1. interface of Sr0.5Ca0.5TiO3 with Ca0.5Pb0.5Sn0.75Ge0.25O3 on Ba0.5Pb0.5TiO3(001): an ML model of a dielectric-dependent hybrid+SOC (remark: this method failed a lab check) electron barrier from the first layer into the second 0.11 eV
2. interface of PbHfO3 with KNbO3 on KNbO3(001): an ML model of a dielectric-dependent hybrid+SOC (remark: this method failed a lab check) electron barrier from the first layer into the second -0.89 eV
3. LaAl0.5Sc0.5O3/BiAl0.5Y0.5O3 on CaHfO3(001): an ML model of a dielectric-dependent hybrid+SOC (remark: this method failed a lab check) electron barrier from the first layer into the second -2.13 eV
4. interface of β-Al0.75Ga1.25O3 with β-In0.25Ga1.75O3 on β-In0.25Ga1.75O3(010): an ML model of a dielectric-dependent hybrid+SOC (remark: this method failed a lab check) electron barrier from the first layer into the second -0.91 eV
5. interface of β-In0.25Ga1.75O3 with β-Al1.25In0.25Ga0.5O3 on β-Ga2O3(010): an ML model of a dielectric-dependent hybrid+SOC (remark: this method failed a lab check) electron barrier from the first layer into the second 0.98 eV
6. Ba0.5Ca0.5ZrO3/KNb0.5Sb0.5O3 on Ba0.5Ca0.5ZrO3(001): an ML model of a dielectric-dependent hybrid+SOC (remark: this method failed a lab check) electron barrier from the first layer into the second -1.38 eV
7. interface of LaScO3 with Sr0.5Pb0.5SnO3 on LaInO3(001): an ML model of a dielectric-dependent hybrid+SOC (remark: this method failed a lab check) electron barrier from the first layer into the second -2.56 eV
8. interface of β-Al0.75Ga1.25O3 with β-In0.25Ga1.75O3 on β-Al1.25Ga0.75O3(010): an ML model of a dielectric-dependent hybrid+SOC (remark: this method failed a lab check) electron barrier from the first layer into the second -1.14 eV
9. β-Ga2O3/β-Al1.5Ga0.5O3 on β-Al0.5In0.5GaO3(010): an ML model of a dielectric-dependent hybrid+SOC (remark: this method failed a lab check) electron barrier from the first layer into the second 1.37 eV
10. interface of Ca0.5Pb0.5Zr0.25Ti0.75O3 with CaSnO3 on SrTiO3(001): an ML model of a dielectric-dependent hybrid+SOC (remark: this method failed a lab check) electron barrier from the first layer into the second 0.67 eV
11. KTaO3/Ba0.5Pb0.5Sn0.25Ti0.75O3 on SrTiO3(001): an ML model of a dielectric-dependent hybrid+SOC (remark: this method failed a lab check) electron barrier from the first layer into the second -0.13 eV
12. interface of BaHf0.25Ti0.75O3 with NaNbO3 on GdScO3(001): an ML model of a dielectric-dependent hybrid+SOC (remark: this method failed a lab check) electron barrier from the first layer into the second -0.25 eV
13. interface of K0.5Na0.5TaO3 with BaZr0.5Ti0.5O3 on SrTiO3(001): an ML model of a dielectric-dependent hybrid+SOC (remark: this method failed a lab check) electron barrier from the first layer into the second 0.32 eV
14. interface of AgNbO3 with Ba0.5Sr0.5TiO3 on KNbO3(001): an ML model of a dielectric-dependent hybrid+SOC (remark: this method failed a lab check) electron barrier from the first layer into the second 0.50 eV
15. interface of SrSnO3 with CaZrO3 on SrSn0.5Ti0.5O3(001): an ML model of a dielectric-dependent hybrid+SOC (remark: this method failed a lab check) electron barrier from the first layer into the second 1.97 eV
16. interface of β-In0.5Ga1.5O3 with β-Al0.75In0.25GaO3 on β-Ga2O3(001): an ML model of a dielectric-dependent hybrid+SOC (remark: this method failed a lab check) electron barrier from the first layer into the second 0.78 eV
17. interface of YScO3 with SrTiO3 on NdScO3(001): an ML model of a dielectric-dependent hybrid+SOC (remark: this method failed a lab check) electron barrier from the first layer into the second -2.81 eV
18. interface of β-Al0.5In0.25Ga1.25O3 with β-Al1.5In0.5O3 on β-Al1.5Ga0.5O3(001): an ML model of a dielectric-dependent hybrid+SOC (remark: this method failed a lab check) electron barrier from the first layer into the second 0.60 eV
19. interface of β-In0.5Ga1.5O3 with β-Al0.75In0.25GaO3 on β-AlIn0.5Ga0.5O3(001): an ML model of a dielectric-dependent hybrid+SOC (remark: this method failed a lab check) electron barrier from the first layer into the second 0.72 eV
20. interface of PbHf0.5Ti0.5O3 with La0.5Bi0.5LuO3 on PbHf0.5Ti0.5O3(001): an ML model of a dielectric-dependent hybrid+SOC (remark: this method failed a lab check) electron barrier from the first layer into the second 0.81 eV
21. interface of KTa0.5Nb0.5O3 with NaTa0.5Sb0.5O3 on SrTiO3(001): an ML model of a dielectric-dependent hybrid+SOC (remark: this method failed a lab check) electron barrier from the first layer into the second 1.48 eV
22. interface of Ba0.5Sr0.5TiO3 with BiScO3 on PbZr0.5Hf0.5O3(001): an ML model of a dielectric-dependent hybrid+SOC (remark: this method failed a lab check) electron barrier from the first layer into the second 0.67 eV
23. interface of Ba0.5Sr0.5TiO3 with KNbO3 on SrSnO3(001): an ML model of a dielectric-dependent hybrid+SOC (remark: this method failed a lab check) electron barrier from the first layer into the second -0.47 eV
24. interface of β-In0.25Ga1.75O3 with β-Al1.5In0.5O3 on β-AlIn0.25Ga0.75O3(001): an ML model of a dielectric-dependent hybrid+SOC (remark: this method failed a lab check) electron barrier from the first layer into the second 0.97 eV
25. interface of BiInO3 with K0.5Ag0.5NbO3 on LaLuO3(001): an ML model of a dielectric-dependent hybrid+SOC (remark: this method failed a lab check) electron barrier from the first layer into the second -1.00 eV
26. interface of KTaO3 with K0.5Ag0.5Ta0.5Nb0.5O3 on SrTiO3(001): an ML model of a dielectric-dependent hybrid+SOC (remark: this method failed a lab check) electron barrier from the first layer into the second -0.29 eV
27. β-Al0.75Ga1.25O3/β-Al1.25In0.5Ga0.25O3 on β-Al0.75In0.5Ga0.75O3(010): an ML model of a dielectric-dependent hybrid+SOC (remark: this method failed a lab check) electron barrier from the first layer into the second -0.27 eV
28. interface of NaSbO3 with LaAl0.5Sc0.5O3 on KTa0.5Sb0.5O3(001): an ML model of a dielectric-dependent hybrid+SOC (remark: this method failed a lab check) electron barrier from the first layer into the second 3.78 eV
29. interface of β-Ga2O3 with β-Al1.5Ga0.5O3 on β-Ga2O3(001): an ML model of a dielectric-dependent hybrid+SOC (remark: this method failed a lab check) electron barrier from the first layer into the second 1.26 eV
30. interface of β-Al0.75In0.5Ga0.75O3 with β-Al1.25In0.25Ga0.5O3 on β-AlIn0.5Ga0.5O3(010): an ML model of a dielectric-dependent hybrid+SOC (remark: this method failed a lab check) electron barrier from the first layer into the second 0.73 eV
31. interface of Ca0.5Pb0.5HfO3 with Ba0.5Pb0.5Hf0.5Ti0.5O3 on Ba0.5Sr0.5Hf0.25Sn0.75O3(001): an ML model of a dielectric-dependent hybrid+SOC (remark: this method failed a lab check) electron barrier from the first layer into the second -1.28 eV
32. interface of CaGe0.75Ti0.25O3 with BaGeO3 on PrScO3(001): an ML model of a dielectric-dependent hybrid+SOC (remark: this method failed a lab check) electron barrier from the first layer into the second -2.20 eV